Neural-network predictions.

When InIrSbO6 (P42nm) is calculated with ML-DFT-r2SCAN, the distance to the next valence band of its spin is 0.012 eV.
When tetragonal Co2AgInF8 (No. 97) is calculated with ML-DFT-r2SCAN, the distance to the next valence band of its spin is 0.012 eV.
When rhombohedral MnIn3O6 (No. 148) is calculated with ML-r²SCAN+U, the distance to the next valence band of its spin is 0.103 eV.
When orthorhombic FeCs2Po2 (No. 72) is calculated with ML-r²SCAN+rVV10, the distance to the next valence band of its spin is 0.002 eV.
We ran ML-r²SCAN+U on monoclinic Os3Mn4TiCa12O28 (No. 15) and found that its distance to the next valence band of its spin is 0.009 eV.
We ran ML-r²SCAN+U on monoclinic U2BaNa2O7 (No. 15) and found that its distance to the next valence band of its spin is 0.011 eV.
We ran ML-r²SCAN+rVV10 on triclinic CrAsS3 (No. 1) and found that its distance to the next valence band of its spin is 0.189 eV.
When Ni8PtGa18S36 (C2/m) is calculated with ML-r²SCAN+rVV10, the distance to the next valence band of its spin is 0.037 eV.